Neural-network predictions for possibly hypothetical materials (not simulated directly).

With ML-r²SCAN, we obtain for Sr4Zr3TiO12 in P4/mmm an atomic volume of 13.8 Å^3/atom.